All results below come from a machine-learned surrogate that estimates what the named method would give; none is a calculation or measurement. Some random noise has been added.

What does ML-predicted r2SCAN+rVV10 give for the work of separation after relaxation of Co(0001) on TaN(110) (rock salt structure) with 2.8 Mg atoms per square nanometre trapped beneath the film (remark: this method has passed no lab check, and failed one on pairs that react)? 3.3 J/m².
Going by ML-predicted r2SCAN+rVV10, the relaxed separation work (lower of the values for leaving the impurity on the film or on the substrate) for the Pd(001)/RuO2(101) (rutile structure) stack with 5.5 atoms of H per square nanometre between the layers (remark: this method has passed no lab check, and failed one on pairs that react) should be about 1.77 J/m2.
The short answer is that the ML-predicted r2SCAN relaxed work of separation (impurity left on the energetically preferred surface) for the Bi(0001)/fluorite-type CoSi2(110) boundary decorated with 1.57 ML of Cl (remark: not checked against measurements) is about 0.1 J/m2.
Next is Au(001) on CoSi(110) (FeSi structure) with 9.8 atoms/nm² of O trapped beneath the film (remark: this method has passed no lab check, and failed one on pairs that react), where ML-predicted r2SCAN+rVV10 puts the relaxed separation energy per unit area at 0.80 J/m2.
The table lists the ML-predicted r2SCAN+rVV10 relaxed interfacial work of separation for B-ended aluminium diboride-type TaB2(0001) covered first with 0.15 ML of H and then with Be(0001) (remark: this method has passed no lab check, and failed one on pairs that react) as 1.8 J/m2.
ML-predicted r2SCAN | Ba(110) deposited over an amount of F equivalent to 1.50 ML on VC(110) (rock salt structure) (remark: not checked against measurements) | relaxed separation work | about 1.32 J/m2
The value we adopt for the ML-predicted r2SCAN relaxed adhesion energy (work per area to split the interface, minimized over which surface keeps the impurity) of NiAl(110) deposited over P at 4.0 atoms per nm² on HfSi2(101) (C49 structure) (remark: not checked against measurements) is about 1.8 J/m².
In ML-predicted r2SCAN, the work of separation after relaxation associated with the Cu(001)-on-CaF2(111) (fluorite structure) interface carrying an amount of Cr equivalent to 0.42 ML (remark: not checked against measurements) is 0.83 J/m2.
The short answer is that the ML-predicted r2SCAN+rVV10 work of separation (relaxed separated slabs minus the joined interface, per unit area, with the impurity on its preferred side) for Ru(0001)/fluorite-type SrF2(110) with 4.3e14 atoms/cm² of N between film and substrate (remark: this method failed a lab check: a work of adhesion's change between two substrates) is about 0.4 J/m².
The table lists the ML-predicted r2SCAN relaxed work of adhesion for Rh(001) in contact with HfO2(-111) (baddeleyite structure) across an interface containing F at a dose of 9.2e14 cm^-2 (remark: not checked against measurements) as 1.3 J/m2.
We consider Cu(001) deposited over an amount of N equivalent to 0.67 ML on TiSi-ended Ti5Si3(0001) (Mn5Si3 structure) (remark: this method has passed no lab check, and failed one on pairs that react), for which the ML-predicted r2SCAN+rVV10 work of separation after relaxation is about 1.47 J/m2.
ML-predicted r2SCAN+rVV10 puts the relaxed adhesion energy (work per area to split the interface, minimized over which surface keeps the impurity) for the interface between Au(111) and Ti-ended 211 MAX-type Ti2SC(0001) containing 6.5e14 N atoms per square centimetre (remark: this method has passed no lab check, and failed one on pairs that react) at 1.3 J/m2.
